Estimated by a model fitted to DFT

crystal  theory  remark  interfacial work of separation [J/m²]
Pnma SrHfO3(010) on I-4 ZnGa2Te4(100)  ML-r2SCAN+rVV10  -  0.5
orthorhombic La2TiO5(001) with a cubic ScPtSb(110) overlayer  ML-r2SCAN+rVV10  -  1.5
Cmc21 MoP2(010) on Cmcm BaCu4S3(010)  ML-r2SCAN+rVV10  this method failed a lab check: work of separation  0.6
hexagonal YCuO2(11-20) with a rhombohedral Ni3Se2(10-11) overlayer  ML-r2SCAN+rVV10  this method failed a lab check: work of separation  0.9
hexagonal Y5Si3(10-10) with a tetragonal CrO2(110) overlayer  ML-r2SCAN+rVV10  -  4
orthorhombic IrSi(011) with a hexagonal Cd(10-10) overlayer  ML-r2SCAN+rVV10  -  2
hexagonal BaNiO3(10-10) with a cubic LaRh2(111) overlayer  ML-r2SCAN+rVV10  this method failed a lab check: work of separation  2.7
cubic Pd(100) with a cubic HoHg(111) overlayer  ML-r2SCAN+rVV10  -  4
cubic CaS(100) with a cubic Na3OCl(100) overlayer  ML-r2SCAN+rVV10  -  0.7
cubic PrN(100) with a rhombohedral TiNb3O6(10-11) overlayer  ML-r2SCAN+rVV10  -  1.1
cubic Mg3NF3(100) with a cubic YbIn(100) overlayer  ML-r2SCAN+rVV10  this method failed a lab check: work of separation  0.8
cubic AlAs(111)A with a hexagonal ScTe(10-10) overlayer  ML-r2SCAN+rVV10  this method failed a lab check: work of separation  0.6
Ti(0001) deposited on LaAlO3(10−14)  ML-r2SCAN+rVV10  this method failed a lab check: a work of adhesion's change between two substrates  2.6
hexagonal NbGe2(10-10) with a hexagonal Tm(10-11) overlayer  ML-r2SCAN+rVV10  -  3.2
Ce(001) deposited on WB(110)  ML-r2SCAN+rVV10  this method has passed no lab check, and failed one on pairs that react  3.4
orthorhombic InSbS3(001) with a trigonal CaI2(0001) overlayer  ML-r2SCAN+rVV10  -  0.2
P63/mcm Sc5Ge3(0001) on F-43m AlP(111)B  ML-r2SCAN+rVV10  this method failed a lab check: work of separation  2.4
Pm-3m SrHg(111) on I4/mcm Ta5Si3(101)  ML-r2SCAN+rVV10  -  2.1
Ca(111) deposited on IrSi(011)  ML-r2SCAN+rVV10  this method has passed no lab check, and failed one on pairs that react  2.7
Sn(100) deposited on Mo2N(001)  ML-r2SCAN+rVV10  this method has passed no lab check, and failed one on pairs that react  2.1
cubic VTc(111) with a cubic SrPd2(111) overlayer  ML-r2SCAN+rVV10  -  2.5
orthorhombic BiVO4(010) with a cubic Li(110) overlayer  ML-r2SCAN+rVV10  this method failed a lab check: work of separation  1.8
cubic Ir(111) with a cubic TiTc(111) overlayer  ML-r2SCAN+rVV10  -  5.1
Ru(0001) on VSi2(0001) (C40 structure)  ML-r2SCAN+rVV10  this method has passed no lab check, and failed one on pairs that react  5.4
Pmmm KAuO2(001) on Fm-3m SrF2(111)  ML-r2SCAN+rVV10  -  0.2
Cmcm BaZnOS(110) on R-3m Ba2NF(0001)  ML-r2SCAN+rVV10  -  0.9
trigonal MgBr2(0001) with a tetragonal CaHBr(001) overlayer  ML-r2SCAN+rVV10  -  0.2
rhombohedral TlSbTe2(0001) with a trigonal SnSe2(0001) overlayer  ML-r2SCAN+rVV10  -  0.3
Fm-3m NdS(100) on Fm-3m LiI(110)  ML-r2SCAN+rVV10  this method failed a lab check: work of separation  0.5
monoclinic Ba2TiO4(001) with a tetragonal BiOF(001) overlayer  ML-r2SCAN+rVV10  -  0.6
hexagonal PdTe(0001) with a tetragonal Nb5Te4(110) overlayer  ML-r2SCAN+rVV10  -  1.2
orthorhombic BaPd(111) with a cubic Au(100) overlayer  ML-r2SCAN+rVV10  -  2